Within ML-r2SCAN+rVV10, C6H4BrN3 (space group P21/c) is found to have a ΔE(VB1–VB2) of 0.001 eV.
RbTa3O6(SeO3)2 (space group Pbcm) was studied in ML-r²SCAN, where its ΔE(VB1–VB2) equals 0.000 eV.
Within ML-r²SCAN, Li2NdMoO4(PO4) (space group Ibca) is found to have a ΔE(VB1–VB2) of 0.001 eV.
Rb2MgSe2 (space group Ibam) was studied in ML-r2SCAN+rVV10, where its ΔE(VB1–VB2) equals 0.122 eV.
Ho4YBiS9 (space group Aea2) was studied in ML-r²SCAN, where its ΔE(VB1–VB2) equals 0.039 eV.
AcB7O12 (space group Iba2) was studied in ML-r²SCAN, where its ΔE(VB1–VB2) equals 0.021 eV.
HGeBO4 (space group I-4) was studied in ML-r²SCAN, where its ΔE(VB1–VB2) equals 0.009 eV.
TaSbO5 (space group Cc) was studied in ML-r²SCAN, where its ΔE(VB1–VB2) equals 0.243 eV.
NaBrO3 (space group Pcca) was studied in ML-r²SCAN, where its ΔE(VB1–VB2) equals 0.001 eV.
Within ML-r²SCAN, Mn3Ga10GeO20 (space group C2/m) is found to have a ΔE(VB1–VB2) of 0.023 eV.
C16H20Mo6N6O22Co (space group P-1) was studied in ML-r2SCAN+rVV10, where its ΔE(VB1–VB2) equals 0.045 eV.
Li2ZnZrF8 (space group P-1) was studied in ML-r²SCAN, where its ΔE(VB1–VB2) equals 0.121 eV.
Cs3GaSe3 (space group P21/c) was studied in ML-r2SCAN+rVV10, where its ΔE(VB1–VB2) equals 0.001 eV.
Within ML-r2SCAN+rVV10, SrAsS3 (space group P1) is found to have a ΔE(VB1–VB2) of 0.298 eV.
K2Sb4S7 (space group C2/c) was studied in ML-r2SCAN+rVV10, where its ΔE(VB1–VB2) equals 0.007 eV.
Within ML-r2SCAN+rVV10, LuZnHfN3 (space group P63mc) is found to have a ΔE(VB1–VB2) of 0.005 eV.
MgBe7Te8 (space group F-43m) was studied in ML-r2SCAN+rVV10, where its ΔE(VB1–VB2) equals 0.000 eV.
C14H15NO3 (space group P21) was studied in ML-r2SCAN+rVV10, where its ΔE(VB1–VB2) equals 0.001 eV.
Pb2V4Ti3O18 (space group C2/c) was studied in ML-r²SCAN, where its ΔE(VB1–VB2) equals 0.021 eV.
Within ML-r2SCAN+rVV10, NbCs3S4 (space group I-43m) is found to have a ΔE(VB1–VB2) of 0.001 eV.
Si13H12Cl2N2OZn (space group P-1) was studied in ML-r2SCAN+rVV10, where its ΔE(VB1–VB2) equals 0.039 eV.
Within ML-r2SCAN+rVV10, Pb8S5(ThS4)2 (space group C2/m) is found to have a ΔE(VB1–VB2) of 0.038 eV.
Within ML-r2SCAN+rVV10, V6H14ClNO3Ge (space group P-1) is found to have a ΔE(VB1–VB2) of 0.012 eV.
M′-type NdTaO4 was studied in ML-r²SCAN, where its ΔE(VB1–VB2) equals 0.126 eV.